All results below come from a machine-learned surrogate that estimates what the named method would give; none is a calculation or measurement. Some random noise has been added.

Based on estimated HSE, the binding energy (neutral pair from neutral constituents, isolated defects minus complex) for S on Ge's site next to interstitial F in diamond-cubic Ge (Fd-3m) is estimated at about 1.4 eV.
Q: What is the estimated r²SCAN interfacial dopant segregation energy for the Hf_i defect where Mo (bcc) meets Ge(111) (remark: an idealized interface)? A: about -2.9 eV.
In this work, the Eb (energy cost of separating the pair) for neutral pair from neutral constituents for a nickel substitutional next to a nickel substitutional in diamond cubic Si (Fd-3m) at the estimated HSE level is 0.1 eV.
With estimated r²SCAN+rVV10, the work of adhesion (energy per area to part the interface into relaxed surfaces, leaving the impurity where the energy is lower) for Ir(001) on baddeleyite-type ZrO2(-111) with 6.8 nitrogen atoms per square nanometre trapped beneath the film (remark: this method failed a lab check: a work of adhesion's change between two substrates) is 1.1 J/m².
The estimated r²SCAN prediction for the segregation energy (negative when the best interface site is more stable than a site inside the semiconductor) of indium on the Ge sublattice at the boundary between Ge(100) and a film of HfGe2 (C49) (remark: an idealized interface) is -0.9 eV.
In estimated HSE, the pairing energy (neutral pair from neutral constituents, > 0 is attractive) associated with the La-Ti pair (La_{Ge}–Ti_{i}) in diamond-cubic germanium is about 2.1 eV.
In the case of substitutional zinc on the Si site at the interface of SiGe(100) with an overlayer of Y3Si5 (remark: an idealized interface), the dopant segregation energy (positive if the dopant prefers the semiconductor interior to every interface site) from estimated r²SCAN is -1.7 eV.
Note on the Va_Ge-F_O complex in α-quartz GeO₂: binding energy (positive if they attract) (between neutral defects) with estimated HSE is 5.6 eV.
For the bulk-to-interface transfer energy (dopant energy at the best interface site minus that in the semiconductor) for the Ti3Pd5/Si(110) heterointerface hosting sulfur on the Si sublattice (remark: an idealized interface), the estimated r²SCAN value is -1.8 eV.
The estimated HSE data give the capture energy (drop in energy on adding one neutral interstitial to the neutral cluster) for the complex formed when a single ruthenium interstitial joins the S3V cluster in diamond cubic Si as 1.5 eV.
Note that the estimated HSE binding energy (positive if they attract) (between neutral defects) for the (C_i–Co_Si) defect complex in diamond cubic silicon (Fd-3m) is 2.3 eV.
